Estimates, from a fitted model

# ML-estimated fundamental gap [electronvolts]; ML-estimated volume per atom [Å³]
Cu3Te4Mo: 0.95 25.3
GaY4As0.5P7.5 (F-43m): 1.04 20.2
Ba$_{0.24}$Sr$_{2.76}$N$_2$O$_8$: 4.18 13.77
CdTe$_{0.99}$S$_{0.01}$: 1.46 33.2
HgIn$_6$Se$_{15}$Zn$_5$: 1.72 26.1
Ag$_4$AsCr$_3$Se$_8$: 0.55 21.2
Ba$_4$CdCu$_2$H$_6$O$_{10}$: 2.46 12.62
AlGaS$_4$Zn: 3.91 20.9
NaCrSe$_{0.11}$S$_{1.89}$: 1.55 17.84
B$_5$Li$_3$O$_{10}$Zn: 4.69 9.48
GaIrO$_6$Se: 1.84 11.58
CdO$_2$Sn: 1.91 16.32
Bi$_2$Te$_{1.28}$S$_{1.72}$: 0.28 29.2
AlInMgTe$_4$: 1.92 32.9
ZrAg$_2$Se$_2$S$_{0.03}$O$_{5.97}$F$_2$ (Cmce): 3.14 14.01
RbEr$_{6}$CI$_{12}$: 0.85 36.8